Machine-learning estimates, not calculations

zinc-blende GaAs [F-43m], N_As-Sb_Ga pair by ML-predicted HSE06 => energy lowering upon pairing, N_As(0) + Sb_Ga(+2) + e⁻ → N_As–Sb_Ga(+1) 0.38 eV
diamond cubic Si, Ti on Si's site next to interstitial Be by ML-estimated HSE06 => binding energy of the complex formed via Ti_Si(0) + Be_i(0) → Ti_Si–Be_i(0) 0.44 eV
wurtzite GaN, C at an interstitial site directly beside Sn at a site normally held by Ga by estimated HSE06 => binding energy (positive if they attract) (Fermi level at mid-gap) -0.34 eV
wurtzite AlN [P63mc], Br on the N sublattice directly beside In on the Al sublattice by surrogate HSE06 => fixed-charge binding energy for Br_N(0) + In_Al(0) → Br_N–In_Al(0) 0.39 eV